Q: What does ML-r2SCAN give for BaK$_{4}$Ge (C2/m)?
A: The minimum plasma energy ħω_p is 1.30 eV.